Estimated by a model fitted to DFT

ML-HSE06 gives one C atom in place of a host Hf atom next to one Si atom in place of a host Hf atom in monoclinic HfO2 a defect-pair binding energy for C_Hf(-2) + Si_Hf(0) → C_Hf–Si_Hf(-2) of 1.14 eV.